Surrogate-model predictions

{"formula": "Al2O3(100) (C2/m) on SrHfO3(010) (Pnma)", "xc": "surrogate r²SCAN+rVV10", "work of separation per unit area [J/m^2]": 2.14}
{"formula": "NdRhO3(100) (Pnma) on BiAlO3(11-20) (R3c)", "xc": "surrogate r²SCAN+rVV10", "work of separation per unit area [J/m^2]": 2.96}
{"formula": "ScNi2(111) (Fd-3m) on V(110) (Im-3m)", "xc": "surrogate r²SCAN+rVV10", "work of separation per unit area [J/m^2]": 5.07}
{"formula": "W(110) (Im-3m) on CoAl(110) (Pm-3m)", "xc": "surrogate r²SCAN+rVV10", "work of separation per unit area [J/m^2]": 5.17}
{"formula": "V5Si3(100) (I4/mcm) on Li2CN2(101) (I4/mmm)", "xc": "surrogate r²SCAN+rVV10", "remark": "this method failed a lab check: work of separation", "work of separation per unit area [J/m^2]": 1.17}
{"formula": "I-4 Ti3Ge(110) on Fm-3m NaBr(110)", "xc": "surrogate r²SCAN+rVV10", "remark": "this method failed a lab check: work of separation", "work of separation per unit area [J/m^2]": 0.6}
{"formula": "RuAl2(111) (Fddd) on CaO(100) (Fm-3m)", "xc": "surrogate r²SCAN+rVV10", "work of separation per unit area [J/m^2]": 1.36}
{"formula": "LaCuO2(01-12) (R-3m) on Pb2ZrTiO6(110) (I4mm) [perovskite (100)]", "xc": "surrogate r²SCAN+rVV10", "work of separation per unit area [J/m^2]": 1.67}